# Approximate values from a learned model for possibly hypothetical materials (not calculations)

We ran ML-r²SCAN+U on C7H7NO5S (space group P-1) and found that its predicted band gap is 2.98 eV. When a largely disordered LuZr/amorphous ZrO$_2$ stack is calculated with ML-r2SCAN (remark: a learned potential made the glass; this method failed a lab check), the effective metal work function is 3.53 eV. When AgInGeSe4 (space group I-4) is calculated with ML-r2SCAN, the directionally averaged lattice thermal conductivity κ$_l$ at 300 K for a monoisotopic composition (Peierls–Boltzmann equation, r2SCAN) is 1.95 W m-1 K-1. We ran ML-r²SCAN with HSE06's shift on amorphous Si51Cu49 oxide (remark: a learned potential made the glass; this method failed a lab check) and found that its predicted E$_{Tauc}$ is 4.23 eV. When the point defect $\mathrm{H_{i}}$ in Ca$_3$GeO (space group Pm$\bar{3}$m) is calculated with ML-r²SCAN with HSE06 band edges (remark: further charges may be stable), the trap level E$_t$ − E$_v$ (0/+1) is 0.37 eV. We ran ML-r2SCAN on an Al$_3$W/amorphous SiO$_2$ stack (remark: a learned potential made the glass; this method failed a lab check) and found that its effective metal work function is 4.00 eV. When the GaAs$_{0.5}$Sb$_{0.5}$–In$_{0.375}$Al$_{0.625}$Sb heterointerface grown on In$_{0.3125}$Ga$_{0.6875}$Sb(001) is calculated with ML-HSE06+SOC (remark: this method failed a lab check), the conduction band discontinuity ΔE$_c$ (positive if higher in In$_{0.375}$Al$_{0.625}$Sb) is 1.09 eV. When the point defect $\mathrm{V_{O}}^{0}$ in rhodium phosphate (RhPO$_4$) (space group P$\bar{3}$) (in the oxygen-rich limit) is calculated with ML-r2SCAN, the E$_f$ is 3.78 eV.